Estimates, from a fitted model

compound | ML-estimated fundamental band gap [eV]
Ba0.3Sr1.7SnO4: 4.4
B<sub>2</sub>SCl<sub>2</sub>O<sub>11</sub>: 6.6
Tl<sub>0.04</sub>Ba<sub>0.96</sub>CoCl<sub>4</sub>: 3.6
LiYTe2: 1.9
MnBaBr<sub>9</sub>: 2.1
Y0.29Yb0.71PO4: 4.3
Li<sub>2</sub>Ni<sub>0.85</sub>Mn<sub>0.15</sub>Ge<sub>3</sub>O<sub>8</sub>: 3.7
BPbIO<sub>2</sub>: 3.4
Cs2ZrI6: 2.3
AgRhGeS<sub>4</sub>: 1.4
MnNd<sub>3</sub>O<sub>7</sub> (P2<sub>1</sub>/c, no. 14): 1.9
TbAgCs<sub>2</sub>Cl<sub>6</sub> (Fm-3m, no. 225): 5.0
HInRh4O8: 1.8
Cd<sub>4</sub>As<sub>2</sub>Br<sub>0.15</sub>I<sub>2.85</sub>: 1.9
TbAl3Sn2O8: 3.7
K<sub>3</sub>As<sub>3</sub>H<sub>2</sub>B<sub>2</sub>O<sub>13</sub>: 5.3
Sb0.27Cu0.252Bi1.428S3.05: 0.79
LaMg2Sb2: 0.73
K2SnS2O: 2.9
Rb2PtF4: 2.9
Ge<sub>2</sub>KLiO<sub>5</sub>: 5.3
AlSbBr6: 3.0
CaCl1.8Br0.2: 7.3
Sr2PBiO6: 3.5